## Cs₂Hf₂O₅ in C2/m
ML-r2SCAN meta-GGA results
εs: 11.7